# Surrogate-model predictions for possibly hypothetical materials (not first-principles results)

ML-HSE06 + SOC predicts that InAs0.75P0.25/InAs0.25P0.375Sb0.375, strained to InP (001) (remark: this method failed a lab check) has a hole barrier from InAs0.75P0.25 into InAs0.25P0.375Sb0.375 of -0.5 eV. ML-DFT (r2SCAN) predicts that monoclinic RuZnPb2O6 (P2/m, #10) has a formation enthalpy of -1.2 eV per atom. an ML model of the study of a defect (r2SCAN, against HSE06's band edges) predicts that interstitial Li in InGa7As8 (F-43m) (remark: further charges may be stable) has an E_form (mid-gap Fermi level, growth conditions favoring the defect) of 0.3 eV. ML-DFT (r2SCAN) gives the Al–In antisite pair in monoclinic In2Al4CN5 (P2, #3) (charge: 0) an E_f (close antisite pair) of -0.4 eV. ML-hybrid DFT (HSE06) predicts that monoclinic Bi2Te3 (C2, #5) has an estimated energy band gap of 0.7 eV. ML-hybrid DFT (HSE06) predicts that the (100) surface of Zn2SrWO6 (I4/m) (from the bulk band edges) has an ionization potential of 7.6 eV. ML-hybrid DFT (HSE06) predicts that orthorhombic TaRhCa4O8 (Cmmm, #65) has an optical permittivity ε_opt of 4.1. ML-r2SCAN+rVV10 predicts that triclinic Y4C4Te (P-1, #2) has a compression modulus of 81 GPa. ML-HSE06 + SOC predicts that In0.625Al0.375As0.75P0.25/AlSb, strained to InAs (001) (remark: this method failed a lab check) has an electron barrier from In0.625Al0.375As0.75P0.25 into AlSb of 0.8 eV. ML-HSE06 + SOC predicts that In0.5Al0.1875Ga0.3125As/In0.125Al0.875As0.625P0.375 on AlAs0.875Sb0.125(001) (remark: this method failed a lab check) has an electron barrier from In0.5Al0.1875Ga0.3125As into In0.125Al0.875As0.625P0.375 of 0.3 eV. ML-HSE06 + SOC gives AlAs0.5Sb0.5/In0.125Al0.75Ga0.125As0.1875Sb0.8125, strained to InAs (001) (remark: this method failed a lab check) a hole barrier from AlAs0.5Sb0.5 into In0.125Al0.75Ga0.125As0.1875Sb0.8125 of -0.2 eV. ML-DFT (r2SCAN) gives orthorhombic Ho2Te5 (Cmcm, #63) a formation enthalpy of -1.2 eV per atom. ML-RPBE gives the (010) surface plane of orthorhombic SnGaIrCa (Cmc21, #36) a ΔE_N (RPBE) of 0.3 eV. ML-hybrid DFT (HSE06) predicts that Mn on Sc's site in Sc2O3 (Ia-3) (remark: further charges may be stable) has an acceptor ionization energy (0/-1) of 3.0 eV. ML-r2SCAN+rVV10 gives tetragonal Th24Si7GeBi14Sb2 (P4/mmm, #123) an elastic shear modulus of 40 GPa. ML-hybrid DFT (HSE06) gives the point defect Cl_O in tetragonal Mo2Ag2O7 (I41md, #109) (remark: further charges may be stable) a charge-state transition level (+1/0) referenced to the VBM of 1.9 eV. ML-DFT (r2SCAN) predicts that KLiSeO4 (P63) has an optical permittivity ε_opt of 2.4. ML-DFT (r2SCAN) gives the (0001) surface of Sr3BN3 (P63/m) a r2SCAN E_ad(NH3) of -0.9 eV. ML-hybrid DFT (HSE06) gives monoclinic Hg3Gd3Cs3Se11 (Pm, #6) an estimated energy band gap of 1.5 eV. ML-r2SCAN+D3 gives amorphous As33S67 (remark: a learned potential made the glass) a formation energy per atom of 0.0 eV per atom. ML-r2SCAN with hybrid band edges gives the amorphous Nb0.6P0.4O2.5–GaN interface (remark: a learned potential made the glass; this method failed a lab check) an electron barrier from GaN into Nb0.6P0.4O2.5 of 1.2 eV. ML-r2SCAN+rVV10 predicts that a-Ta16.1Zr10.1Bi5.4O68.5 (remark: a learned potential made the glass) has a Young's modulus of 96 GPa. ML-DD-RSH-CAM gives Ti on Al's site in AlN (Fm-3m) (remark: further charges may be stable) a charge-state transition level (+1/0) referenced to the VBM of 2.7 eV. ML-DFT (r2SCAN) gives orthorhombic BiNi4CoSb4 (Cmcm, #63) an estimated energy band gap of 0.0 eV.